Learned estimates of DFT results for possibly hypothetical materials (not first-principles results)

Q: What does ML-r2SCAN+rVV10 give for a titanium disilicide (010) (Cmcm)/strontium nitride iodide (101̄1) junction, coincidence cell 2?
A: The dipole potential step across the interface is 1.5 eV.

Task: estimate the ML-r2SCAN+rVV10 result for a barium oxide (100)/zinc silicon nitride (100) junction, coincidence cell 2.
Answer: dipole potential step across the interface -3.4 eV

Task: estimate the ML-r2SCAN+rVV10 result for a tetragonal zirconia(101)/RbTbSe₂(0001) junction.
Answer: dipole potential step across the interface 1.0 eV

Task: estimate the ML-r2SCAN+rVV10 result for a titanium disilicide (111) (Fddd)/barium zinc oxysulfide (010) junction.
Answer: dipole potential step across the interface 0.9 eV

Task: estimate the ML-r2SCAN+rVV10 result for an indium(001)/tetragonal barium titanate (100) junction.
Answer: dipole potential step across the interface -0.2 eV

Task: estimate the ML-r2SCAN+rVV10 result for an Ir₃Si(001)/gallium arsenide (100) junction.
Answer: dipole potential step across the interface -0.4 eV

Task: estimate the ML-r2SCAN+rVV10 result for a tin(IV) fluoride (001)/barium orthostannate (001) junction.
Answer: dipole potential step across the interface 2.5 eV

Q: What does ML-r2SCAN+rVV10 give for a V₂GaC(0001)/beryllium telluride (100) junction, coincidence cell 2?
A: The dipole potential step across the interface is -0.2 eV.